Approximate values from a learned model for possibly hypothetical materials (not simulated directly).

Calculations on amorphous Sc45Zr38Cu17 oxide with ML-r2SCAN with HSE06's shift (remark: a learned potential made the glass; this method failed a lab check) yield a predicted Tauc band gap of 4.4 eV.